## Fr3NaNp4Se6S2Cl4 (space group Cm)
ML-r2SCAN+rVV10 results
conduction-band effective mass: 12.2 m_0

## GeZrO4 on ML tungsten disulfide
ML-r2SCAN with hybrid band edges results
remark: a learned potential made the glass; this method failed a lab check
CBO (GeZrO4 minus WS2): 1.06 eV